Estimates for ideal, clean interfaces

compound & theory & remark & work of separation [J/m²] \\
\hline
Sn(100) deposited on BiSe$_{2}$(100) & ML-predicted r2SCAN+rVV10 & this method failed a lab check: work of separation & 0.81 \\